Output of a DFT surrogate for possibly hypothetical materials:

crystal & space group & theory & conduction spin splitting coefficient α [eV Å] \\
\hline
Sr$_3$PdSn$_2$O$_9$ & #164 & ML-r2SCAN with spin–orbit coupling & 0.0000 \\
AlAsSe & #6 & ML-r2SCAN with spin–orbit coupling & 0.1844 \\
Fr$_2$SnI$_6$ & #225 & ML-r2SCAN with spin–orbit coupling & 0.0000 \\
C$_6$H$_{12}$N$_4$ORe & #2 & ML-r2SCAN with spin–orbit coupling & 0.0000 \\
AgCaScF$_6$ & #163 & ML-r2SCAN with spin–orbit coupling & 0.0000 \\
Hf8H34C19N2O8 & P-1 & ML-r2SCAN with spin–orbit coupling & 0.0000 \\
N6H14O9 & R-3m & ML-r2SCAN with spin–orbit coupling & 0.0000 \\
S6O2F4 & P21/c & ML-r2SCAN with spin–orbit coupling & 0.0000 \\
Ca$_8$Sn$_3$H$_{32}$PbO$_{32}$ & #1 & ML-r2SCAN with spin–orbit coupling & 0.0696 \\
CsKSr4P4Au6 & P21/c & ML-r2SCAN with spin–orbit coupling & 0.0000 \\
Ge18H20N8O2Pt & P-1 & ML-r2SCAN with spin–orbit coupling & 0.0000 \\
Na$_3$YSc$_2$O$_6$ & #71 & ML-r2SCAN with spin–orbit coupling & 0.0000 \\
Tl18H26Al4N6O14 & P-1 & ML-r2SCAN with spin–orbit coupling & 0.0000 \\
Rb3Cr2Bi3Mo4O24 & C2/m & ML-r2SCAN with spin–orbit coupling & 0.0000 \\
Ge$_{10}$H$_{24}$CdCl$_2$B$_4$S$_2$ & #2 & ML-r2SCAN with spin–orbit coupling & 0.0000 \\
Ba$_2$AcBiO$_6$ & #148 & ML-r2SCAN with spin–orbit coupling & 0.0000 \\
ThScInBr$_6$ & #149 & ML-r2SCAN with spin–orbit coupling & 0.1981 \\
Sb18H12Br2 & P21/c & ML-r2SCAN with spin–orbit coupling & 0.0000 \\
C$_3$H$_4$Sr$_2$OSe & #14 & ML-r2SCAN with spin–orbit coupling & 0.0000 \\
CaVAsO$_6$ & #163 & ML-r2SCAN with spin–orbit coupling & 0.0000 \\
KMgBeP₃ & P1 & ML-r2SCAN with spin–orbit coupling & 0.0651 \\
TiO(NO$_3$)$_2$ (titanyl nitrate) & #36 & ML-r2SCAN with spin–orbit coupling & 0.0395 \\
LaSiGaO$_5$ & #144 & ML-r2SCAN with spin–orbit coupling & 0.0609 \\
C$_{12}$H$_{26}$S$_2$ & #2 & ML-r2SCAN with spin–orbit coupling & 0.0000 \\